Surrogate-model predictions

ML-predicted r2SCAN+rVV10 gives cubic KZnF$_3$ (100) with a monoclinic CoGe (001) overlayer (remark: this method failed a lab check: work of separation) an interface separation energy of 1.23 J m⁻².
ML-predicted r2SCAN+rVV10 gives tetragonal CuAlSe$_2$ (101) with a monoclinic CuAl (11$\bar{2}$) overlayer (remark: this method failed a lab check: work of separation) an interface separation energy of 1.33 J m⁻².
ML-predicted r2SCAN+rVV10 predicts that cubic V$_3$Ge (110) with an orthorhombic AuSn$_4$ (110) overlayer has an interface separation energy of 3.45 J m⁻².
ML-predicted r2SCAN+rVV10 predicts that tetragonal CoPt (100) with a hexagonal CoSn (20$\bar{2}$1) overlayer has an interface separation energy of 3.21 J m⁻².
ML-predicted r2SCAN+rVV10 gives Pmmn RuB2(100) on P63/mmc Nb2AlC(0001) an interface separation energy of 5.08 J m⁻².
ML-predicted r2SCAN+rVV10 predicts that orthorhombic SrHfO$_3$ (101) with a cubic NaBr (100) overlayer has an interface separation energy of 1 J m⁻².
ML-predicted r2SCAN+rVV10 gives tetragonal FePt (001) with a cubic LuRh$_2$ (110) overlayer an interface separation energy of 4.18 J m⁻².
ML-predicted r2SCAN+rVV10 gives Fm-3m LaBi(100) on C2/c ZnSiO3(110) (remark: this method failed a lab check: work of separation) an interface separation energy of 1.15 J m⁻².
ML-predicted r2SCAN+rVV10 predicts that P6/mmm LaZn5(0001) on Pbcn Mo2C(010) has an interface separation energy of 3.38 J m⁻².
ML-predicted r2SCAN+rVV10 gives trigonal Sm$_2$O$_2$S (0001) with a cubic TiC (100) overlayer (remark: this method failed a lab check: work of separation) an interface separation energy of 1.05 J m⁻².
ML-predicted r2SCAN+rVV10 gives cubic V$_3$Si (100) with a hexagonal Er (10$\bar{1}$1) overlayer an interface separation energy of 3.42 J m⁻².
ML-predicted r2SCAN+rVV10 predicts that I4/mmm TiGa3(001) on Im-3m Na(100) has an interface separation energy of 0.99 J m⁻².
ML-predicted r2SCAN+rVV10 gives hexagonal LaZn$_5$ (10$\bar{1}$0) with a cubic LaSe (100) overlayer an interface separation energy of 1.35 J m⁻².
ML-predicted r2SCAN+rVV10 gives the Mg (0001)–MoSi-terminated Mo$_3$Si (001) interface (remark: this method has passed no lab check, and failed one on pairs that react) a work of interfacial separation per unit area of 2.2 J m⁻².
ML-predicted r2SCAN+rVV10 gives Fd-3m LaPt2(111) on Pm-3m NbIr3(110) an interface separation energy of 4.23 J m⁻².
ML-predicted r2SCAN+rVV10 gives P63/mmc Ti(10-10) on I4/mcm CoSn2(110) an interface separation energy of 3.74 J m⁻².